Machine-learning estimates, not calculations

Ce(001) on HfO2(−111) (baddeleyite structure) was studied in ML-predicted r²SCAN+rVV10 (remark: this method failed a lab check: a work of adhesion's change between two substrates), where its separation work equals 1.83 J m-2.
NbAs(103) grown on ThTe(100) was studied in ML-predicted r²SCAN+rVV10, where its ideal work of separation (W_sep) equals 3.22 J m-2.
Cd(0001) grown on CdTe(111)A was studied in ML-predicted r²SCAN+rVV10 (remark: this method failed a lab check: work of separation), where its ideal work of separation (W_sep) equals 0.5 J m-2.
Pm-3m Ca3SnO(110) on P63mc CdS(11-20) was studied in ML-predicted r²SCAN+rVV10, where its ideal work of separation (W_sep) equals 1.05 J m-2.
Nb(110) grown on Ru₂Si(001) was studied in ML-predicted r²SCAN+rVV10, where its ideal work of separation (W_sep) equals 4.92 J m-2.
monoclinic Al₂O₃(100) grown on YTaO₄(010) was studied in ML-predicted r²SCAN+rVV10, where its ideal work of separation (W_sep) equals 0.45 J m-2.
Within ML-predicted r²SCAN+rVV10, Nb(100) grown on Bi₂O₂Te(103) (remark: this method failed a lab check: work of separation) is found to have an ideal work of separation (W_sep) of 2.83 J m-2.
Within ML-predicted r²SCAN+rVV10, TaSi₂(0001) grown on V(100) is found to have an ideal work of separation (W_sep) of 4.62 J m-2.